Cu3Al5As2Se6 (space group I213) was studied in ML-r²SCAN, where its electron effective mass equals 0.253 m_e. Within ML-r²SCAN, a neutral Pd monovacancy (V_{Pd}) in NbPd3Te (space group Pmmm) (Pd-rich regime) is found to have a formation energy of 1.28 eV. Within ML-r2SCAN and r2SCAN+rVV10, ordered SrTe0.8S0.2 (space group Immm) is found to have a static dielectric constant of 10.9. Within ML-r2SCAN+rVV10, 2L-VO(OH)2 (remark: this method failed a lab check) is found to have a work of separation of 0.933 J/m². single-layer gallium(II) sulfide/arsenic(0001) was studied in ML-r2SCAN+rVV10 with HSE06 band edges (remark: this method failed a lab check), where its electron barrier equals 0.76 eV. Within ML-r2SCAN+rVV10 with HSE06 band edges, cubic magnesium indium sulfide (100) on a hexagonal CaAgP(10-10) substrate is found to have a valence offset (film less substrate) of -2.47 eV. NiAlTe (space group Pmm2) was studied in ML-r2SCAN+rVV10, where its formation energy equals -0.39 eV/atom. amorphous SiO2/HfO2 with an oxide layer of Be was studied in ML-r²SCAN (remark: a learned potential made the glass; this method failed a lab check; the HfO2 is largely crystalline), where its threshold shift equals 0.054 V. Within ML-HSE06, TiIr2O6 (space group C2/c) is found to have an electronic permittivity of 11.1. Li2BaMnV2O8 (space group P-3) was studied in ML-r2SCAN+U, where its electron effective mass equals 8.1 m_e. Sc on Na's site in Na3Sn2ClF6 (space group R-3c) (in the growth that favours it most) was studied in ML-r2SCAN with HSE06 band edges (remark: further charges may be stable), where its formation energy with Fermi level in mid gap equals 1.68 eV. Within ML-r2SCAN+rVV10, melt-quenched amorphous Ga0.43Zn0.41Ge0.16O1.375 (remark: a learned potential made the glass) is found to have a density of 5.15 g/cm³. In2Ga4Se9 (space group Pm-3n) (temperature: 300) was studied in ML-r2SCAN+rVV10, where its mean lattice thermal conductivity with one isotope of each element at 300 K by the Boltzmann equation in r2SCAN equals 1.14 W/(m K). N16H8S3 (space group Pmn21) was studied in ML-r2SCAN+rVV10, where its electron effective mass equals 6.7 m_e. Within ML-r²SCAN, a (010) slab of CsCoIr2Pt3 (space group C2/m) is found to have a surface energy of 0.39 J/m2. Within ML-r2SCAN+rVV10, BaGaBi3 (space group Pmn21) is found to have a predicted band gap of 0.00 eV.